Estimates from a network trained on simulations for real and hypothetical materials (not calculations)

1. Ti2CCl2 MXene: ML-r²SCAN E_f -1.6 eV/atom
2. Ti4SiGe7O24 [R3]: ML-r²SCAN G-modulus 66 GPa
3. olivine-type Ca2SnS4, Sn self-interstitial: ML-r²SCAN with HSE06 band edges (remark: further charges may be stable) donor level (1+/0) above Ev 1.9 eV
4. amorphous Al57Si31Sr12 oxynitride with 22% N: ML-r²SCAN (remark: a learned potential made the glass) estimated electronic gap counting tail states 3.4 eV